Crystal, Space group, Case, Functional, Remark, Result
"ZnSTe (Te content 12.5%)–InGaP (In content 43.75%) heterointerface, (001) orientation, at the in-plane lattice constant of GaAs", -, -, ML-HSE06 + SOC, this method failed a lab check, electron barrier from the first layer into the second 0.00 eV
Pt, -, Ga as a dilute alloying solute, ML-DFT-r2SCAN, -, heat of solution from its element -1.84 eV
YPtGa6, P4/mmm, -, ML-DFT-r2SCAN, -, phonon-limited resistivity at 300 K 25.1 μΩ cm
cubic intermetallic BaAuPd (210) surface, "P213, no. 198", -, ML-DFT-r2SCAN, -, work function 2.86 eV
Ir, Fm-3m, dilute Zr solute, ML-DFT-r2SCAN, -, heat of solution from its element -2.32 eV
Au (001) on top of C54-structured TiSi2 (001), -, -, ML-r²SCAN+rVV10, this method failed a lab check, work of separation 2.78 J/m²
Fe3Zr on amorphous HfO2 with 7 O/nm² between them, -, -, ML-DFT-r2SCAN, a learned potential made the glass, unrelaxed work of separation 3.37 J/m²
In0.25Ga0.75N/In0.375Al0.1875Ga0.4375N on ZnO(10−10), -, -, ML-HSE06 + SOC, this method failed a lab check, electron barrier from the first layer into the second -0.07 eV
Pd2O2(CN2), P63/mmc, "(11-24) surface, from the bulk band edges", ML-DFT-HSE06, -, ionization energy 6.39 eV
"(Pm,Ga)Ox-inserted amorphous SiO2/HfO2 (inserted cations: 75% Pm, 25% Ga)", -, -, ML-DFT-r2SCAN, a learned potential made the glass; this method failed a lab check; the HfO2 is largely crystalline, threshold shift -0.436 V
NiSnF6·6H2O, R-3, -, ML-DFT-HSE06, -, predicted band gap 5.56 eV
monoclinic barium strontium cobalt oxide (BaSrCoO4), "P21/m, no. 11", (10-1) facet, ML-DFT-r2SCAN, -, surface energy 0.53 J/m2